Surrogate-model predictions for possibly hypothetical materials (not simulated directly):

Q: What does ML-r2SCAN give for Ac5Ga4 (P-3)?
A: The predicted band gap is 0.0 eV.

Q: What does ML-r2SCAN+U give for MgNiF4 (I4_1md)?
A: The predicted band gap is 5.3 eV.